{"formula": "triclinic Sr12ZrTi3O20", "sg": "P-1", "xc": "ML-r²SCAN", "mh* [m_0]": 6.2}
{"formula": "orthorhombic Na4MgAlAs3", "sg": "Ama2", "xc": "ML-r²SCAN", "mh* [m_0]": 1.02}